Estimates from a network trained on simulations for known or invented materials:

compound & space group & case & method & diffusion barrier [eV] \\
\hline
La2Po2S7 & P21/c & La migration by the vacancy mechanism, charge: 3, path: the easiest & ML-r²SCAN on a learned potential's paths & 1.7 \\